Surrogate-model predictions

Crystal  Functional  Remark  Work of separation per unit area [J m⁻²]
half-Heusler HoAuSn (110) on a cubic BP (110) substrate  surrogate r²SCAN+rVV10  -  2.02
monoclinic Ni<sub>3</sub>Sn<sub>4</sub> (001) on a cubic HoTl (110) substrate  surrogate r²SCAN+rVV10  -  2.17
Pmmn Cu3Al(021) on C2/m NbAs2(10-1)  surrogate r²SCAN+rVV10  -  2.01
monoclinic Pt<sub>3</sub>Si (11-1) on a hexagonal MoTe<sub>2</sub> (0001) substrate  surrogate r²SCAN+rVV10  this method failed a lab check: work of separation  1.02
orthorhombic PtSi (011) on a fcc Pb (100) substrate  surrogate r²SCAN+rVV10  -  1.34
tetragonal MoSi<sub>2</sub> (101) on a rhombohedral NiS (11-20) substrate  surrogate r²SCAN+rVV10  -  2.26
trigonal Ag<sub>2</sub>F (01-11) on a hexagonal Co (10-10) substrate  surrogate r²SCAN+rVV10  -  1.94
rhombohedral Ba<sub>3</sub>Nb<sub>2</sub>O<sub>8</sub> (01-12) on a monoclinic Ba<sub>2</sub>Bi<sub>2</sub>O<sub>5</sub> (100) substrate  surrogate r²SCAN+rVV10  -  0.92